Au4NiS3 (space group P2, No. 3) | ML-DD-r2SCANH with spin-orbit coupling | excess of the least direct gap over the band gap by DD-r2SCANH: 0.114 eV